Surrogate-model predictions

HfO2 (Pca21), Se_O-V_O pair; ML-estimated HSE06 (remark: shallow levels aren't counted); transition level above valence band (+4/+2): 1.42 eV